Learned estimates of DFT results for known or invented materials.

With ML-r²SCAN+rVV10 with HSE06 band edges, we obtain for rhombohedral SrNiF₆(112̄0) covered by cubic CoSi₂(110) (remark: this method failed a lab check) an electron barrier of 0.53 eV.
Calculations on Imma BaAg2(112) on P-3m1 BaMg2Sb2(10-11) with ML-r²SCAN+rVV10 with HSE06 band edges (remark: this method failed a lab check) yield an electron barrier of 0.23 eV.
With ML-r²SCAN+rVV10 with HSE06 band edges, we obtain for orthorhombic BaSiN₂(010) covered by hexagonal Ti₃SiC₂(0001) (remark: this method failed a lab check) an electron barrier of 3.68 eV.
Calculations on tetragonal ZnGa₂Te₄(001) covered by cubic LaRu₂(111) with ML-r²SCAN+rVV10 with HSE06 band edges (remark: this method failed a lab check) yield an electron barrier of 0.67 eV.
Calculations on cubic CeO₂(110) covered by cubic Au(111) with ML-r²SCAN+rVV10 with HSE06 band edges (remark: this method failed a lab check) yield an electron barrier of 1.25 eV.
With ML-r²SCAN+rVV10 with HSE06 band edges, we obtain for cubic AlSb(100) covered by cubic Cu₁₅Si₄(110) (remark: this method failed a lab check) an electron barrier of 1.07 eV.
With ML-r²SCAN+rVV10 with HSE06 band edges, we obtain for P6/mmm AlB2(0001) on R-3m YOF(0001) (remark: this method failed a lab check) an electron barrier of 3.28 eV.
With ML-r²SCAN+rVV10 with HSE06 band edges, we obtain for hexagonal ZnS(0001)A [4H polytype] covered by hexagonal Pd₂Si(101̄0) (remark: this method failed a lab check) an electron barrier of 1.79 eV.